According to ML-r2SCAN, Ti4Nb10SnAu4 (space group P4/mmm) has a plasma frequency of 3.4 eV. At the ML-r2SCAN, from the Fermi surface level, LiMn2In3GaIr (space group P-4m2) shows an average plasma frequency ω_p of 3.3 eV.